1. monoclinic Mo₃HoH₂O₉ (P2₁/c): ML-r²SCAN+U and HSE06 birefringence 0.116